Estimates, from a fitted model

# ML-estimated band gap [eV]; ML-estimated total thermal conductivity [W/(m K)]
VRb(IO4)2: 2.5, 0.91
PSe2: 2.3, 2.84
Nb3Te2Au2I9: 0.8, 0.60
GaSe0.19Te0.81: 1.5, 4.62
Cs2Li1.99K0.01SiO4: 5.9, 0.98
Cd12Si17(B4O29)2: 5.4, 2.95
Na0.95Zr0.05HoS2: 3.3, 2.82
Ca1.88Nd0.12Pb: 0.31, 0.89
tetragonal BeCd4Te5 (I-4m2): 1.9, 1.89
MgGa2Se2S2: 2.9, 2.74
Be3FeSi3Ag6Se13: 2.2, 0.60
RbAg2(IO3)3: 3.4, 0.51
KBiOSe: 1.3, 0.89
RbLi3P2S2O12: 7.7, 1.48
Cu2.06Zn1.02Sn0.0285Ge0.5415Si0.41Se4: 1.6, 1.92
Zn2TeO: 1.6, 3.30
Tm1.18Sc0.82Se3: 1.4, 1.44
Cu1.46Ag0.54ZnSnS4: 1.5, 1.84
Sm2YTe2F5: 2.2, 2.05
Sr2Cu2Cd2S5: 2.3, 1.19
CsRu0.2Mo1.8O6: 1.7, 1.59
Nd3Mg0.45Ni0.05SiS7: 2.4, 1.05
hexagonal K6ZnTe4 (P63mc): 2.7, 0.91
NaSbTe1.25Se0.75: 0.68, 0.55
LiGaSi5S12: 3.7, 1.93
GeAs2S6: 2.5, 2.72
Co4TiN4H12O22: 3.0, 1.56
Gd0.86Er1.14O3: 5.6, 3.09
Pb0.96Ag0.04Se: 0.27, 1.40
GaAs0.86Se0.14: 1.4, 9.6
GeFeV3O11: 2.0, 2.85
Ba1.4Sr0.6ScTaO6: 4.4, 3.04